In place of calculations or measurements, all entries below give a machine-learned model's estimate of what the named method would yield. Some random noise has been added.

Property: impurity-modified work of separation; system: the In(101)/corundum-structured Al2O3(0001) interface after the addition of F at an areal density of 8.9 nm^-2 (remark: this method failed a lab check: a work of adhesion's change between two substrates); ML-r2SCAN+rVV10 value: about 1.7 J m⁻².
Note that the ML-HSE06 complex binding energy (neutral defects, positive if bound) for a pair made of a Ru-on-La substitution and a vanadium interstitial in rhombohedral LaAlO3 is 5.8 eV.
System: the hydrogen–lithium complex (H_P–Li_Ga) in gallium monophosphide; functional: ML-HSE06; binding energy (positive if they attract) (between neutral defects): about 2.0 eV.
Applied to a single Al atom replacing Si at the interface between Hf and Si(100) (remark: an idealized interface), ML-r²SCAN gives the dopant segregation energy (positive if the dopant prefers the semiconductor interior to every interface site) as -1.1 eV.
According to ML-HSE06, the E_b (neutral defects, > 0 is attractive) for the Zr–Ta complex (Zr(i)–Ta(i)) in zinc blende CdTe (F-43m, cubic) equals 1.81 eV.
